Estimated by a model fitted to DFT

formula & symmetry & system & theory & result \\
\hline
alpha-quartz SiO$_{2}$ & P3$_{2}$21, trigonal & hydrogen–potassium defect pair ($\mathrm{H_{i}}$–$\mathrm{K_{i}}$) & ML-estimated HSE06 hybrid DFT & binding energy (positive if they attract) (H_i(-1) + K_i(-1) → H_i–K_i(-2)) -0.38 eV \\
beta-Si$_{3}$N$_{4}$ & P6$_{3}$/m, hexagonal & arsenic–oxygen defect pair ($\mathrm{As_{Si}}$–$\mathrm{O_{i}}$) & ML-estimated HSE06 hybrid DFT & binding energy (positive if they attract) (As_Si(+1) + O_i(0) → As_Si–O_i(+1)) -0.08 eV \\
o-HfO$_{2}$ & Pca2$_{1}$, orthorhombic & vacancy–cobalt defect pair ($\mathrm{V_{O}}$–$\mathrm{Co_{i}}$) & surrogate HSE06 hybrid DFT & binding energy (positive if they attract) (v_O(-1) + Co_i(-1) → v_O–Co_i(-2)) 1.27 eV \\
rock-salt TiN & Fm$\bar{3}$m, cubic & $\mathrm{V_{N}}$-mediated $\mathrm{Pd_{N}}$ diffusion & estimated r2SCAN meta-GGA & migration barrier 3.24 eV \\